Predictions of a model fitted to DFT for known or invented materials.

crystal & symmetry & case & theory & result \\
\hline
orthorhombic Fe4CoB3 & Fmm2 & - & ML-r2SCAN & magnetic moment per atom 1.357 μB/atom \\
NbPd6In & P4/mmm & - & ML-r2SCAN & elastic modulus c12 146 GPa \\
tetragonal MgHfGa2 & P4/mmm & - & ML-r2SCAN & R(550 nm) 56.8 % \\
orthorhombic Hf3Zn3Al & Imm2 & - & ML-r2SCAN & unscreened Drude plasma frequency ħω_p 3.82 eV \\
tetragonal Bi6O8Se & P4/mmm & at 300 K & ML-r2SCAN+rVV10 & median phonon group velocity (heat-carrying modes) 1.65 km/s \\
tetragonal La5SnSe4 & I4/m & - & ML-r2SCAN+rVV10 & interband ε_2 at 5 eV 6.73 \\
monoclinic CoC4N5 & P21/c & - & ML-r2SCAN with spin–orbit coupling & r2SCAN+SOC band gap 2.69 eV \\
orthorhombic ordered Hg0.5Zn0.5CaS2 & Cmcm & - & ML-r2SCAN & minimum phonon thermal conductivity 0.660 W/mK \\